Surrogate-model predictions

crystal & space group & system & method & remark & result \\
\hline
cubic CdTe & F$\bar{4}$3m & migration of the phosphorus interstitial, zinc-blende, singly negative & ML-HSE06 & - & migration barrier 0.78 eV \\
monoclinic HfO$_{2}$ & P2$_{1}$/c & beryllium–lithium defect pair (Be$_{\mathrm{Hf}}$–Li$_{\mathrm{Hf}}$) & estimated HSE06 & shallow levels aren't counted & transition level above valence band (0/-1) 1.04 eV \\
diamond cubic Si & Fd-3m & interstitial Cr next to interstitial K & surrogate HSE06 & - & binding energy (positive if they attract) (Cr_i(+1) + K_i(+1) → Cr_i–K_i(+2)) -0.14 eV \\
anatase TiO$_{2}$ & I4$_{1}$/amd & tantalum–carbon defect pair (Ta$_{\mathrm{Ti}}$–C$_{\mathrm{i}}$) & estimated HSE06 & - & binding energy (positive if they attract) (Ta_Ti(+1) + C_i(0) → Ta_Ti–C_i(+1)) 0.14 eV \\
cubic CaF$_{2}$ & Fm$\bar{3}$m & lanthanum–magnesium defect pair (La$_{\mathrm{Ca}}$–Mg$_{\mathrm{Ca}}$) & ML-predicted HSE06 & - & binding energy (positive if they attract) (between neutral defects) 0.44 eV \\
hexagonal La2O3 & P-3m1 & F on O's site next to interstitial Ni & ML-predicted HSE06 & - & binding energy (positive if they attract) (F_O(+1) + Ni_i(0) → F_O–Ni_i(+1)) 0.16 eV \\
cubic InP & F$\bar{4}$3m & migration of the I$_{\mathrm{P}}$–Vac$_{\mathrm{P}}$ pair, zinc-blende, singly positive & surrogate r²SCAN & - & migration barrier 2.55 eV \\
theta-Al$_{2}$O$_{3}$ & C2/m & copper–hydrogen defect pair (Cu$_{\mathrm{Al}}$–H$_{\mathrm{i}}$) & ML-HSE06 & shallow levels aren't counted & transition level above valence band (0/-1) 2.81 eV \\
cubic In$_{2}$O$_{3}$ & - & sulfur–copper defect pair (S$_{\mathrm{O}}$–Cu$_{\mathrm{i}}$) & ML-estimated HSE06 & shallow levels aren't counted & transition level above valence band (+6/+4) 0.19 eV \\
α-quartz SiO2 & P3221 & Y on Si's site next to interstitial C & estimated HSE06 & - & binding energy (positive if they attract) (Y_Si(-1) + C_i(-2) → Y_Si–C_i(-3)) -0.53 eV \\
4H-SiC & P63mc & Sc on Si's site next to interstitial vanadium (V, which isn't a vacancy) & ML-HSE06 & - & binding energy (positive if they attract) (Sc_Si(-1) + vanadium_i(+1) → Sc_Si–vanadium_i(0)) 1.18 eV \\
monoclinic ZrO2 & P21/c & Hf on Zr's site next to interstitial Cr & estimated HSE06 & - & binding energy (positive if they attract) (Fermi level at the host's own trapped hole's level) 0.05 eV \\
tungstenite (WS$_{2}$) & P6$_{3}$/mmc & phosphorus–strontium defect pair (P$_{\mathrm{S}}$–Sr$_{\mathrm{W}}$) & ML-estimated HSE06 & - & binding energy (positive if they attract) (Fermi level at the valence band's top) 0.99 eV \\
wurtzite GaN & P63mc & Mg on Ga's site next to Ti on Ga's site & ML-estimated HSE06 & - & binding energy (positive if they attract) (between neutral defects) 3.33 eV \\
rutile GeO$_{2}$ & - & lithium–lithium defect pair (Li$_{\mathrm{Ge}}$–Li$_{\mathrm{i}}$) & ML-HSE06 & - & binding energy (positive if they attract) (Fermi level at the conduction band's bottom) 2.16 eV \\
wurtzite AlN & P6$_{3}$mc & nitrogen–hydrogen defect pair (N$_{\mathrm{Al}}$–H$_{\mathrm{i}}$) & ML-estimated HSE06 & shallow levels aren't counted & transition level above valence band (+1/0) 2.29 eV \\